Approximate values from a learned model for known or invented materials

According to ML-DFT (r2SCAN), monoclinic CaY₄ScZn₅Pd₁₁ (P2/m) has a shear modulus of elasticity of 34.4 GPa.